Properties predicted by machine learning for possibly hypothetical materials.

When As1 Bi1 Ca3 (Pmmn, no. 59) is calculated with ML-r²SCAN and r²SCAN+rVV10, the electronic permittivity is 9.
When C2 Nd28 O41 (P3, no. 143) is calculated with ML-DFT-r2SCAN, the electronic permittivity is 4.2.
When Ir1 K1 O8 P2 Rb2 (P-1, no. 2) is calculated with ML-r²SCAN+U and HSE06, the electronic permittivity is 2.7.
When Cs6CdTe4 (P63mc) is calculated with ML-DFT-r2SCAN, the electronic permittivity by r2SCAN is 4.0.
When Ga2 Mo1 O6 V1 (C2/c, no. 15) is calculated with ML-DFT-HSE06, the electronic permittivity is 4.3.
We ran ML-DFT-HSE06 on F6 Ga1 Pd1 (P-1, no. 2) and found that its electronic permittivity is 2.8.
We ran ML-r²SCAN and r²SCAN+rVV10 on Cs1 Cu2 Se4 Ta1 (Ama2, no. 40) and found that its electronic permittivity is 5.3.
We ran ML-DFT-HSE06 on B1 Ge1 Li1 Mg1 O5 (Pbam, no. 55) and found that its electronic permittivity is 3.0.
When sodium orthotantalate (Na3TaO4) (P2/c, no. 13) is calculated with ML-DFT-HSE06, the electronic permittivity is 3.0.
When Cs3RbY4Te8 (C2/c) is calculated with ML-DFT-r2SCAN, the electronic permittivity by r2SCAN is 5.7.
When Ce1 O4 Ti1 (I4_1/a, no. 88) is calculated with ML-r²SCAN+U and HSE06, the electronic permittivity is 5.5.
We ran ML-DFT-r2SCAN on MgBeTeS (R3m) and found that its electronic permittivity by r2SCAN is 5.2.